## Mn3La2O6 in Pnnm, (001) surface
ML-r²SCAN+U results
surface formation energy: 0.98 J/m^2

## HgAgKGeS4 in I-4, (110) surface
ML-r²SCAN+rVV10 results
surface formation energy: 0.48 J/m^2

## Rh2SnN in Cmcm, (021) surface
ML-r²SCAN results
surface formation energy: 1.09 J/m^2

## Ni10Cu3Be2 in Pnma, (210) surface
ML-r²SCAN results
surface formation energy: 2.25 J/m^2

## Na2Rb in P6/mmm, (10-10) surface
ML-r²SCAN results
surface formation energy: 0.15 J/m^2

## Sb4Te3Se in Pm, (001) surface
ML-r²SCAN+rVV10 results
surface formation energy: 0.23 J/m^2

## Li5BiBa5 in P-6m2, (10-10) surface
ML-r²SCAN results
surface formation energy: 0.34 J/m^2

## Fe3Y2Si5 in P4/mnc, (001) surface
ML-r²SCAN results
surface formation energy: 1.78 J/m^2

## Ba2AuZn3 in Fmmm, (010) surface
ML-r²SCAN results
surface formation energy: 0.61 J/m^2

## ZnErKO3 in Cmcm, (010) surface
ML-r²SCAN+U results
surface formation energy: 0.46 J/m^2

## Ga2Bi4Se9 in P-3c1, (01-12) surface
ML-r²SCAN+rVV10 results
surface formation energy: 0.31 J/m^2

## AlGa7Sc8O24 in P-1, (20-3) surface
ML-r²SCAN results
surface formation energy: 1.40 J/m^2